Q: What does ML-r²SCAN+rVV10 give for a stack of two FeNiSe4 monolayers (remark: this method failed a lab check)?
A: The energy per unit area required to separate the layers is 0.507 J/m2.

Task: estimate the ML-r²SCAN+rVV10 result for a stack of two AgC2S2O6F6 monolayers (remark: this method failed a lab check).
Answer: energy per unit area required to separate the layers 0.157 J/m2

Q: What does ML-r²SCAN+rVV10 give for bilayer LaTe2S (remark: this method failed a lab check)?
A: The energy per unit area required to separate the layers is 0.381 J/m2.

Task: estimate the ML-r²SCAN+rVV10 result for bilayer ZrBr (remark: this method failed a lab check).
Answer: energy per unit area required to separate the layers 0.277 J/m2

Task: estimate the ML-r²SCAN+rVV10 result for a stack of two SiP2S6 monolayers (remark: this method failed a lab check).
Answer: energy per unit area required to separate the layers 0.259 J/m2

Task: estimate the ML-r²SCAN+rVV10 result for a stack of two TaSe2Br2 monolayers (remark: this method failed a lab check).
Answer: energy per unit area required to separate the layers 0.231 J/m2

Task: estimate the ML-r²SCAN+rVV10 result for bilayer AsGeP2Se6 (remark: this method failed a lab check).
Answer: energy per unit area required to separate the layers 0.272 J/m2

Task: estimate the ML-r²SCAN+rVV10 result for a stack of two Sr2FeO3Br monolayers (remark: this method failed a lab check).
Answer: energy per unit area required to separate the layers 0.324 J/m2

Q: What does ML-r²SCAN+rVV10 give for bilayer Nb3Cl8 (remark: this method failed a lab check)?
A: The energy per unit area required to separate the layers is 0.232 J/m2.

Q: What does ML-r²SCAN+rVV10 give for a stack of two CdTiCl4 monolayers (remark: this method failed a lab check)?
A: The energy per unit area required to separate the layers is 0.211 J/m2.

Task: estimate the ML-r²SCAN+rVV10 result for a stack of two Sb2TeSe2 monolayers (remark: this method failed a lab check).
Answer: energy per unit area required to separate the layers 0.311 J/m2

Q: What does ML-r²SCAN+rVV10 give for a stack of two NbBr2 monolayers (remark: this method failed a lab check)?
A: The energy per unit area required to separate the layers is 0.231 J/m2.

Task: estimate the ML-r²SCAN+rVV10 result for a stack of two Zr5As2Se4 monolayers (remark: this method failed a lab check).
Answer: energy per unit area required to separate the layers 0.382 J/m2

Q: What does ML-r²SCAN+rVV10 give for a stack of two Ti5P2Te4 monolayers (remark: this method failed a lab check)?
A: The energy per unit area required to separate the layers is 0.379 J/m2.

Task: estimate the ML-r²SCAN+rVV10 result for a stack of two AsS monolayers (remark: this method failed a lab check).
Answer: energy per unit area required to separate the layers 0.275 J/m2

Task: estimate the ML-r²SCAN+rVV10 result for a stack of two MnGeTe3 monolayers (remark: this method failed a lab check).
Answer: energy per unit area required to separate the layers 0.325 J/m2

Q: What does ML-r²SCAN+rVV10 give for a stack of two TaTe4Br monolayers (remark: this method failed a lab check)?
A: The energy per unit area required to separate the layers is 0.300 J/m2.

Task: estimate the ML-r²SCAN+rVV10 result for a stack of two PbP monolayers (remark: this method failed a lab check).
Answer: energy per unit area required to separate the layers 0.377 J/m2

Q: What does ML-r²SCAN+rVV10 give for a stack of two Ni2S monolayers (remark: this method failed a lab check)?
A: The energy per unit area required to separate the layers is 0.467 J/m2.

Task: estimate the ML-r²SCAN+rVV10 result for a stack of two TiCAsH3O3 monolayers (remark: this method failed a lab check).
Answer: energy per unit area required to separate the layers 0.257 J/m2

Task: estimate the ML-r²SCAN+rVV10 result for a stack of two YGaI monolayers (remark: this method failed a lab check).
Answer: energy per unit area required to separate the layers 0.236 J/m2

Q: What does ML-r²SCAN+rVV10 give for a stack of two Bi3Te4 monolayers (remark: this method failed a lab check)?
A: The energy per unit area required to separate the layers is 0.332 J/m2.

Task: estimate the ML-r²SCAN+rVV10 result for a stack of two Nb3RhSe8 monolayers (remark: this method failed a lab check).
Answer: energy per unit area required to separate the layers 0.356 J/m2

Task: estimate the ML-r²SCAN+rVV10 result for a stack of two Re3Se4Cl monolayers (remark: this method failed a lab check).
Answer: energy per unit area required to separate the layers 0.339 J/m2